Estimated by a model fitted to DFT

Formula	Symmetry	System	Theory	Migration barrier [eV]
SiC	F-43m	Ta migration by the vacancy mechanism, 3C, on Si's site, paired with a vacancy of Si, charge -2	surrogate r²SCAN	3.69